Output of a DFT surrogate for materials that may not exist (not first-principles results).

formula & space group & system & functional & remark & result \\
\hline
Na12Ce2ScBeIO16 & P21/m & - & ML-r²SCAN & - & modulus of elasticity in shear 42.9 GPa \\
Au4O5Rh & No. 87 & (110) slab & ML-r²SCAN & - & E_vac − EF 5.81 eV \\
Ge0.9375Sn0.0625/InAs0.5P0.5 on In0.375Al0.625As(001) & - & - & ML-HSE06 with spin–orbit coupling & this method failed a lab check & hole barrier from the first layer into the second layer 0.69 eV \\
amorphous Sn0.6Te0.21Zn0.19Ox & - & - & ML-r2SCAN+rVV10 & a learned potential made the glass & Young's modulus of elasticity 100 GPa \\
Fm-3m BaO(100) on Cm B4C(010) & - & - & ML-r2SCAN+rVV10 with HSE06 band edges & - & hole barrier from the film into the substrate -1.24 eV \\
PdYZn & No. 63 & (011) slab & ML-r²SCAN & - & E_vac − EF 3.27 eV \\
PtPb4 on Ga2AsSb(001) & - & - & ML-r²SCAN & - & interfacial energy 0.52 J/m^2 \\
HgNi4Se3Te & No. 8 & - & ML-r²SCAN & - & E_f -0.22 eV atom⁻¹ \\